Machine-learning estimates, not calculations

1. rutile GeO2 (space group P42/mnm), nearest-neighbor pair of Zr in place of one Ge atom and a C_O substitution: surrogate HSE06 energy lowering upon pairing, C_O(-1) + Zr_Ge(0) → C_O–Zr_Ge(-1) -0.42 eV
2. zinc-blende GaAs (space group F-43m), Li_i defect and Nb on the Ga sublattice side by side: ML-HSE06 binding energy of the complex formed via Nb_Ga(+2) + Li_i(+1) → Nb_Ga–Li_i(+3) -0.55 eV
3. h-BN, 1NN complex of the Ti-on-B substitution with In on the B sublattice: estimated HSE06 binding energy of the neutral pair 0.44 eV
4. α-Al2O3, complex of the N interstitial and one Cl atom in place of a host O atom at nearest-neighbour separation: estimated HSE06 binding energy of the pair in charge state -2 0.45 eV
5. rutile SnO2, Ga at a Sn site next to P substituting for O: ML-estimated HSE06 complex binding energy with E_F at the valence band's top 2.52 eV
6. zinc-blende ZnTe, Cu on Zn's site next to a vacancy of Zn: surrogate HSE06 binding energy (positive if they attract) (Cu_Zn(-1) + v_Zn(-2) → Cu_Zn–v_Zn(-3)) -0.6 eV
7. wurtzite AlN (space group P63mc), substitutional C on the N sublattice next to In replacing an Al atom: ML-estimated HSE06 reaction energy gain for C_N(+4) + In_Al(0) → C_N–In_Al(+4) 0.81 eV
8. diamond cubic Si (space group Fd-3m), Al on Si's site next to interstitial vanadium (V, which isn't a vacancy): surrogate HSE06 binding energy (positive if they attract) (Al_Si(-1) + vanadium_i(+1) → Al_Si–vanadium_i(0)) 0.71 eV